Predictions of a model fitted to DFT for possibly hypothetical materials.

ML-r2SCAN+rVV10 gives the CuAlN2(102) surface in I-42d a WF of 5.45 eV.

ML-r2SCAN with HSE06 band edges predicts that Sr on Ba's site in BaO in P63/mmc (in the growth that favours it most) (remark: further charges may be stable) has an energy of defect formation with the Fermi level at the gap centre of 0.16 eV.

ML-r2SCAN+rVV10 with HSE06 band edges gives TiN(001) on SnO2(100) (rutile structure) an n-type SBH of -0.66 eV.

ML-r2SCAN+rVV10 predicts that LiCa2Fe5Si3Rh2 in P-4 has an enthalpy of formation of -0.35 eV atom⁻¹.

ML-DFT (r2SCAN) gives SrLaPSe in P4/mmm a directionally averaged lattice thermal conductivity κl at 300 K for a monoisotopic composition (Peierls–Boltzmann equation, r2SCAN) of 8.9 W/mK.

ML-DFT (r2SCAN) predicts that K4TiSiAs4 in I222 (temperature: 300) has a directionally averaged lattice thermal conductivity κl at 300 K for a monoisotopic composition (Peierls–Boltzmann equation, r2SCAN) of 1.02 W/mK.

ML-r2SCAN+rVV10 predicts that a hexagonal Co(10-11)/Nb(110) junction (remark: this method failed a lab check) has a work of separation per unit area of 4.76 J/m2.

ML-DFT (r2SCAN) predicts that PtZn in contact with amorphous Al2O3 (remark: a learned potential made the glass) has an unrelaxed W_sep of 1.25 J/m2.